Formula, Symmetry, System, Theory, κ_lat (c axis) [W/m-K]
BiGaS3, Pm, at T = 300 K, ML-r2SCAN+rVV10, 1.13
Ni6CoMnO8, P4/mmm, at T = 300 K, ML-r2SCAN+U, 24.2
Na2BaTeO, P3m1, at 300 K, ML-r2SCAN+rVV10, 1.56
Ba4In2Te2S5, P4/mbm, at T = 300 K, ML-r2SCAN+rVV10, 1.84
SrBeCa(PO4)2, P-1, at T = 300 K, ML-r2SCAN+U, 2.15
MgMnO3, P-1, at T = 300 K, ML-r2SCAN+U, 17.7
CoMnTeO6, P-31c, at T = 300 K, ML-r2SCAN+U, 12.4
NaNdO2, R-3m, at T = 300 K, ML-r2SCAN, 2.76